Y3InS6 (space group R3m) by ML-r2SCAN and r2SCAN+rVV10 -> total (electronic + ionic) dielectric constant 12.2
Nd6MgMo3Au2O22 (space group Pbcn) by ML-r2SCANh -> total (electronic + ionic) dielectric constant 16.3
UTiTl5Br2Cl12 (space group C2/m) by ML-r2SCAN and r2SCAN+rVV10 -> total (electronic + ionic) dielectric constant 16.0
Zn7CoSe8 (space group Pmn21) by ML-r2SCAN and r2SCAN+rVV10 -> total (electronic + ionic) dielectric constant 9.4